Surrogate-model predictions

ML-predicted r2SCAN+rVV10 gives fcc Al (100) on a cubic Nb3Sn (100) substrate an ideal work of separation (W_sep) of 3.38 J m⁻².
ML-predicted r2SCAN+rVV10 gives tetragonal InGaP2 (100) [zincblende (110)] on a tetragonal BaTiO3 (110) substrate an ideal work of separation (W_sep) of 1.23 J m⁻².
ML-predicted r2SCAN+rVV10 predicts that orthorhombic NiGe (001) on a hexagonal Re (0001) substrate has an ideal work of separation (W_sep) of 3.44 J m⁻².
ML-predicted r2SCAN+rVV10 predicts that P-3m1 Mg3Sb2(10-11) on P212121 BaSiO3(001) has an ideal work of separation (W_sep) of 0.88 J m⁻².
ML-predicted r2SCAN+rVV10 predicts that tetragonal Zr3GeO8 (101) on a tetragonal ScVO4 (100) substrate has an ideal work of separation (W_sep) of 0.99 J m⁻².
ML-predicted r2SCAN+rVV10 gives Pm-3m Pd3Sn(100) on Cmc21 SrBi2Ta2O9(100) (remark: this method failed a lab check: work of separation) an ideal work of separation (W_sep) of 1.31 J m⁻².
ML-predicted r2SCAN+rVV10 predicts that defect chalcopyrite ZnAl2Te4 (100) on a rhombohedral Ba2BiSbO6 (01-12) substrate has an ideal work of separation (W_sep) of 0.37 J m⁻².
ML-predicted r2SCAN+rVV10 gives orthorhombic TiSi (001) on a tetragonal CuAl2 (211) substrate an ideal work of separation (W_sep) of 2.74 J m⁻².